Surrogate-model predictions

According to ML-predicted r²SCAN+rVV10, a film of Cu (001) on LaAlO₃ (112̄0) (rhombohedral perovskite structure) (remark: this method failed a lab check: a work of adhesion's change between two substrates) has an ideal work of separation of 1.19 J m-2.

According to ML-predicted r²SCAN+rVV10, Pm-3n Nb3Ge(111) on Pnma Pt3Ge2(001) has an ideal work of separation of 3.51 J m-2.

According to ML-predicted r²SCAN+rVV10, Fm-3m Na2O(111) on R-3m SrCN2(11-20) has an ideal work of separation of 0.49 J m-2.

At the ML-predicted r²SCAN+rVV10 level, C2/m Al2O3(100) on R3m BaTiO3(11-20) shows an ideal work of separation of 1.02 J m-2.

According to ML-predicted r²SCAN+rVV10, Rb₂Se (110) deposited on CuInS₂ (110) has an ideal work of separation of 0.83 J m-2.

According to ML-predicted r²SCAN+rVV10, a film of Hf (0001) on V-terminated V₃Si (001) (A15 structure) (remark: this method has passed no lab check, and failed one on pairs that react) has an ideal work of separation of 3.94 J m-2.

At the ML-predicted r²SCAN+rVV10 level, Pm-3m LiTl(100) on P63/m Nb3S4(11-20) shows an ideal work of separation of 1.35 J m-2.

According to ML-predicted r²SCAN+rVV10, RuAl (100) deposited on BaMgF₄ (010) (remark: this method failed a lab check: work of separation) has an ideal work of separation of 0.67 J m-2.

At the ML-predicted r²SCAN+rVV10 level, YBO₃ (100) deposited on CaMg₂N₂ (101̄1) shows an ideal work of separation of 1.31 J m-2.

According to ML-predicted r²SCAN+rVV10, LuMg (111) deposited on InS (010) (remark: this method failed a lab check: work of separation) has an ideal work of separation of 3.28 J m-2.

According to ML-predicted r²SCAN+rVV10, AlGaN₂ (010) [wurtzite (10-10)] deposited on RbDyO₂ (0001) has an ideal work of separation of 0.58 J m-2.

At the ML-predicted r²SCAN+rVV10 level, a film of Fe (110) on MoSi₂ (110) (molybdenum disilicide structure) (remark: this method has passed no lab check, and failed one on pairs that react) shows an ideal work of separation of 4.42 J m-2.

According to ML-predicted r²SCAN+rVV10, Ir₂P (100) deposited on HfIr₃ (111) has an ideal work of separation of 5.33 J m-2.

According to ML-predicted r²SCAN+rVV10, NiAs (101̄0) deposited on CuS (0001) has an ideal work of separation of 1.09 J m-2.

At the ML-predicted r²SCAN+rVV10 level, Hf₅Te₄ (110) deposited on YPd₃ (100) shows an ideal work of separation of 2.4 J m-2.

According to ML-predicted r²SCAN+rVV10, LaCuOSe (102) deposited on Sr₂TiO₄ (001) has an ideal work of separation of 0.96 J m-2.

At the ML-predicted r²SCAN+rVV10 level, Fm-3m ZrN(100) on Fm-3m Co(110) shows an ideal work of separation of 2.64 J m-2.

According to ML-predicted r²SCAN+rVV10, LaTe (100) deposited on HfO₂ (010) [Pbca] (remark: this method failed a lab check: work of separation) has an ideal work of separation of 1.34 J m-2.

At the ML-predicted r²SCAN+rVV10 level, LaS (100) deposited on ZnTe (100) (remark: this method failed a lab check: work of separation) shows an ideal work of separation of 1.32 J m-2.

At the ML-predicted r²SCAN+rVV10 level, a film of Ga (010) on ScN (001) (rock salt structure) (remark: this method failed its lab check) shows an ideal work of separation of 0.92 J m-2.

At the ML-predicted r²SCAN+rVV10 level, PrMg₂ (110) deposited on PtGe₂ (101) shows an ideal work of separation of 2.75 J m-2.

At the ML-predicted r²SCAN+rVV10 level, YMg (100) deposited on Pd₄Se (110) shows an ideal work of separation of 4.71 J m-2.

According to ML-predicted r²SCAN+rVV10, NiB (010) deposited on BaSb₂O₆ (101̄2) (remark: this method failed a lab check: work of separation) has an ideal work of separation of 1.17 J m-2.

According to ML-predicted r²SCAN+rVV10, CaAg (001) deposited on ScAs (100) has an ideal work of separation of 1.31 J m-2.

At the ML-predicted r²SCAN+rVV10 level, Fd-3m ZnAl2O4(100) on F-43m CdS(100) shows an ideal work of separation of 2.12 J m-2.

At the ML-predicted r²SCAN+rVV10 level, P4/mbm YB4(001) on Pm-3m YbHg(100) shows an ideal work of separation of 4.29 J m-2.

At the ML-predicted r²SCAN+rVV10 level, Fm-3m Cu(100) on I41md NbP(103) shows an ideal work of separation of 2.88 J m-2.

According to ML-predicted r²SCAN+rVV10, I41md TaP(103) on I41/a BaMoO4(112) (remark: this method failed a lab check: work of separation) has an ideal work of separation of 0.66 J m-2.

According to ML-predicted r²SCAN+rVV10, LaBi (100) deposited on LiRhO₂ (101̄4) (remark: this method failed a lab check: work of separation) has an ideal work of separation of 1.74 J m-2.

At the ML-predicted r²SCAN+rVV10 level, Fddd TiSi2(111) on Pm-3m TmAu(100) shows an ideal work of separation of 2.9 J m-2.

According to ML-predicted r²SCAN+rVV10, PdTe (101̄0) deposited on YGe (111) has an ideal work of separation of 1.55 J m-2.

At the ML-predicted r²SCAN+rVV10 level, I4/mcm CuAl2(110) on P63/mmc Mg(0001) shows an ideal work of separation of 1.67 J m-2.